Neural-network predictions for known or invented materials (not calculations)

With an ML model of a dielectric-dependent hybrid + SOC, we obtain for the β-(Al0.125Ga0.875)2O3/β-Al0.75In0.5Ga0.75O3 heterojunction on a (−201) β-Al0.25Ga1.75O3 substrate (remark: this method failed a lab check) a hole barrier from the first layer into the second of -0.34 eV.